Surrogate-model predictions

trigonal Ti2O (10-10)/hcp Lu (10-11) stack
functional: ML-predicted r2SCAN+rVV10
interface separation energy: 3.39 J m⁻²